# Output of a DFT surrogate for materials that may not exist

La3Dy4InTe6Se6 [Cmc21]; ML-r²SCAN (remark: without LO-TO splitting); ω_max(Γ): 208 cm⁻¹
monoclinic Ba2Sr4Al4In2Ag15 [Pm]; ML-r²SCAN; predicted bandgap energy: 0.0 eV
ZrOs on amorphous SiO2; ML-r²SCAN (remark: a learned potential made the glass); ideal work of separation with unrelaxed surfaces: 2.4 J m-2
NiAl(110) on BaWO4(001) (scheelite structure); ML-r2SCAN+rVV10 with HSE06 band edges; Schottky barrier Φ_n: 1.8 eV
Pd2Y3 [P-3m1], Y and Pd on each other's sites, charge: 0; ML-r²SCAN; energy required to interchange two atoms on nearby lattice sites: 2.6 eV
monoclinic BaCuSi2P3 [P21/m], C_P center; ML-r2SCAN with HSE06 band edges (remark: further charges may be stable); (0/-) thermodynamic transition level above the valence band edge: 0.1 eV
amorphous Si76Al19B5 oxynitride with 43% N; ML-r2SCAN with HSE06's shift (remark: a learned potential made the glass; this method failed a lab check); predicted optical gap E_opt from Tauc extrapolation: 5.3 eV
tetragonal Ta4Pt5Zn [P4/mmm]; ML-GGA-PBEsol; modulus of rigidity: 124 GPa